ML-HSE gives Ca₂GaTe₅Y in Cmc2₁ a predicted E_g of 1.22 eV.

ML-r²SCAN predicts that amorphous Zn78Ag13Sn9 oxide (remark: a learned potential made the glass) has a zero-frequency dielectric constant of 13.5.

ML-HSE06 on a learned potential's paths gives migration of the Ba vacancy in Ba₂Se₄Zr in I4/mmm (ion charge: 2, path: the easiest) a barrier height for migration of 0.81 eV.

ML-r²SCAN+rVV10 with HSE06 band edges gives Cmcm titanium disilicide (021) deposited on I4̄2d zinc silicon arsenide (110) (remark: this method failed a lab check) a Schottky barrier Φ_n of 0.83 eV.

ML-HSE06 + SOC gives a germanium/Pb₀.₈₇₅Ni₀.₁₂₅ heterostructure (substrate: Si₀.₅Ge₀.₅(001)) (remark: this method failed a lab check) an electron barrier from Ge into Pb₀.₈₇₅Ni₀.₁₂₅ of -0.34 eV.

ML-r²SCAN+rVV10 predicts that the (0001) face of Cl₈CuFe₂K in P3̄ has a surface energy σ of 0.17 J m⁻².

ML-r²SCAN+rVV10 gives AsBiSb₂Sr₆ in P2₁/c (temperature: 300) an isotope-pure κ_ph at T = 300 K, averaged over directions (BTE, r2SCAN) of 0.70 W/mK.

ML-r²SCAN with HSE06's shift gives amorphous Ta67La28Ge5 oxide (remark: a learned potential made the glass; this method failed a lab check) a predicted Tauc bandgap E_g of 4.89 eV.

ML-r²SCAN+rVV10 gives BrClCsH₂I in P2₁/m an effective mass of holes of 1.74 m_e.

ML-r²SCAN+U predicts that La2CoBO6 in P21/c (remark: without LO-TO splitting) has an ω_max(Γ) of 938 cm-1.

ML-r²SCAN predicts that Ba3In2SeO9 in P-3m1 has a G of 76 GPa.

ML-r²SCAN gives the (001) face of Hg₅Pd₄Sb in Cmmm an E_vac − E_F of 4.37 eV.

ML-r²SCAN gives F₉K₇Mg₃Nb₂O₁₂Ru₂ in P4/nmm a predicted E_g of 0.62 eV.

ML-GGA-PBEsol gives the (0001) surface of Hf2PS2 in P-3m1 an E_vac − E_F of 5.34 eV.

ML-r²SCAN gives PbSi₃Te₄ in Pm3̄m an average linear thermal expansivity at T = 300 K of 22.5 ppm/°C.

ML-r²SCAN gives neutral V_N in N₁₃Ti₁₁ in Fmmm (N-rich) a ΔE_f of 2.41 eV.